1. I-43d Y2C3(110) on Fd-3m Ge(110), fit 2: ML-r²SCAN+rVV10 (remark: this method failed a lab check) work of separation 2.31 J/m²
2. F-43m InP(100) on P-3m1 CaZn2N2(0001): ML-r²SCAN+rVV10 with HSE06 band edges valence offset (film less substrate) -0.16 eV
3. Si [I41/amd], dilute Cu solute: ML-r2SCAN heat of solution from its element 0.75 eV
4. rhombohedral SiC [R3m], point defect P_Si: ML-HSE06 (remark: further charges may be stable) transition level above valence band (+1/0) 2.77 eV
5. trigonal KV₁₂C₈Au₈ [P-3m1], (11-20) slab: an ML model of the study of adsorption in HSE06 (starting from r²SCAN's structures) adsorption energy of O by HSE06 -1.39 eV
6. GaAl3As4 [P-43m], Si on Al's site: ML-r²SCAN with HSE06 band edges (remark: further charges may be stable) transition level above valence band (+1/0) 1.89 eV
7. bilayer GeCl2: ML-r²SCAN+rVV10 (remark: this method failed a lab check) work of separation 0.208 J/m²
8. rhombohedral Ge₈Te₇S [R3m]: ML-r²SCAN and r²SCAN+rVV10 electronic permittivity 30.9
9. trigonal SiZr₃N₄ [P-3m1]: ML-PBEsol resistivity at 300 K 43.2 μΩ cm
10. monoclinic Dy₄O₄(BO₃)Cl [P2₁/c], (210) slab: ML-r2SCAN surface energy 0.99 J/m²
11. Ca5Fe2GeSeS8 [I4/mmm]: ML-r²SCAN+rVV10 (remark: without LO-TO splitting) top optical phonon 345 cm⁻¹
12. monolayer WSSe (S side down) on Td-WTe2: ML-r²SCAN+rVV10 unrelaxed work of separation 0.26 J/m²
13. monoclinic Sr₂ScF₇ [P2₁/c]: ML-r2SCAN electronic permittivity 2.35
14. Ba6LaTi3CoW3N18 [P-1], (100) surface, from the bulk band edges: ML-r2SCAN ionization potential 3.32 eV
15. orthorhombic Ba₂AgGe₃ [Fmmm], (115) slab: ML-r2SCAN work function 3.05 eV
16. amorphous Ge64As3Se25S8: ML-r²SCAN+rVV10 (remark: a learned potential made the glass) formation energy 0.00 eV/atom